Formula; Functional; Remark; Result
amorphous Ge₁₄Se₁₉Si₆Te₆₁; ML-HSE06 hybrid DFT; a learned potential made the glass; predicted band gap excluding tail states 1.49 eV
amorphous Si64Y36 oxynitride with 29% N; ML-HSE06 hybrid DFT; a learned potential made the glass; predicted bandgap with tail states 4.57 eV
amorphous Ge₀.₂₅Te₀.₇₅; ML-r²SCAN+D3; a learned potential made the glass; predicted band gap excluding tail states 0.91 eV
amorphous As₉Sb₅Te₈₆; ML-r²SCAN+D3; a learned potential made the glass; predicted band gap excluding tail states 0.85 eV
amorphous Sb57La43 oxide; ML-HSE06 hybrid DFT; a learned potential made the glass; predicted bandgap with tail states 4.16 eV
amorphous Si₀.₃₉Ta₀.₃₁Al₀.₂₇Ti₀.₀₃OxNy (N/(N+O) = 0.08); ML-r2SCAN meta-GGA; a learned potential made the glass; predicted bandgap with tail states 3.06 eV
amorphous Ge₇Se₅₄Te₃₉; ML-HSE06 hybrid DFT; a learned potential made the glass; predicted band gap excluding tail states 1.55 eV
amorphous Mg₀.₆₈Sr₀.₂₅Ta₀.₀₇O₁.₁₀₅; ML-r2SCAN meta-GGA; a learned potential made the glass; predicted bandgap with tail states 3.50 eV
amorphous As₁₇Ge₃₃Se₉Si₆Te₃₅; ML-r²SCAN+D3; a learned potential made the glass; predicted band gap excluding tail states 1.10 eV
amorphous As₂₁S₄₂Sb₁₅Si₂₂; ML-r²SCAN+D3; a learned potential made the glass; predicted band gap excluding tail states 1.85 eV
amorphous Si₀.₆₃Ta₀.₁₇La₀.₁₃Al₀.₀₇O₁.₉₈₅; ML-r2SCAN meta-GGA; a learned potential made the glass; predicted bandgap with tail states 4.08 eV
amorphous As₃Se₁₉Si₉Te₆₉; ML-HSE06 hybrid DFT; a learned potential made the glass; predicted band gap excluding tail states 1.41 eV
amorphous Al44Si35Y21 oxide; ML-r2SCAN meta-GGA; a learned potential made the glass; predicted bandgap with tail states 4.51 eV
amorphous Ge25Si11Te57Se7; ML-r²SCAN+D3; a learned potential made the glass; predicted band gap excluding tail states 1.05 eV
amorphous Si₀.₇₂La₀.₂₈O₁.₈₆; ML-HSE06 hybrid DFT; a learned potential made the glass; predicted bandgap with tail states 5.81 eV
amorphous As19Ge11Ga11Te42Se17; ML-r²SCAN+D3; a learned potential made the glass; predicted band gap excluding tail states 1.15 eV
amorphous Si₀.₇₉Ti₀.₁₆Ta₀.₀₅O₂.₀₂₅; ML-HSE06 hybrid DFT; a learned potential made the glass; predicted bandgap with tail states 5.14 eV
amorphous Si₀.₅₅Al₀.₂₃Ta₀.₂₂O₁.₉₉₅; ML-HSE06 hybrid DFT; a learned potential made the glass; predicted bandgap with tail states 4.97 eV
amorphous Ti64Ta28Sb8 oxide; ML-r2SCAN meta-GGA; a learned potential made the glass; predicted bandgap with tail states 2.93 eV
amorphous Al32Si26Y22Ta20 oxide; ML-r2SCAN meta-GGA; a learned potential made the glass; predicted bandgap with tail states 4.10 eV
amorphous Ga₄₅S₃₈Sb₄Se₁₀Si₃; ML-r²SCAN+D3; a learned potential made the glass; predicted band gap excluding tail states 2.03 eV
amorphous As₄₈Ga₇S₉Se₃₆; ML-r²SCAN+D3; a learned potential made the glass; predicted band gap excluding tail states 1.55 eV
amorphous Si₀.₅₁Y₀.₄₉O₁.₇₅₅; ML-HSE06 hybrid DFT; a learned potential made the glass; predicted bandgap with tail states 5.70 eV
amorphous Sb16As12Ge16Se56; ML-HSE06 hybrid DFT; a learned potential made the glass; predicted band gap excluding tail states 2.05 eV
amorphous Se₂₁Si₁₈Te₆₁; ML-HSE06 hybrid DFT; a learned potential made the glass; predicted band gap excluding tail states 1.61 eV
amorphous Y₀.₅₇Ge₀.₄₃O₁.₇₁₅; ML-HSE06 hybrid DFT; a learned potential made the glass; predicted bandgap with tail states 4.93 eV
amorphous As₃₃Se₆₇; ML-r²SCAN+D3; a learned potential made the glass; predicted band gap excluding tail states 1.66 eV
amorphous Ge86Y14 oxynitride with 7% N; ML-HSE06 hybrid DFT; a learned potential made the glass; predicted bandgap with tail states 4.15 eV
amorphous Si16Sb7S77; ML-HSE06 hybrid DFT; a learned potential made the glass; predicted band gap excluding tail states 2.94 eV
amorphous Si₀.₆₂La₀.₂₅Sc₀.₁₃O₁.₈₁; ML-HSE06 hybrid DFT; a learned potential made the glass; predicted bandgap with tail states 5.79 eV
amorphous Si₀.₅₈Sc₀.₄₂OxNy (N/(N+O) = 0.33); ML-HSE06 hybrid DFT; a learned potential made the glass; predicted bandgap with tail states 4.22 eV
amorphous Ga₁₉Ge₁₅Se₅₅Si₁₁; ML-HSE06 hybrid DFT; a learned potential made the glass; predicted band gap excluding tail states 2.30 eV